Surrogate-model predictions

According to ML-estimated r²SCAN+rVV10, barium hydride chloride (001)/NbRuSb(100) has a work of separation of 0.84 J/m².

According to ML-estimated r²SCAN+rVV10, I4/mmm NbGa3(001) on Im-3m W(111) has a work of separation of 4.35 J/m².

At the ML-estimated r²SCAN+rVV10 level, Sr₃Ti₂O₇(001)/potassium hydride (100) shows a work of separation of 0.87 J/m².

At the ML-estimated r²SCAN+rVV10 level, LiZn(111)/magnesium(0001) shows a work of separation of 1.06 J/m².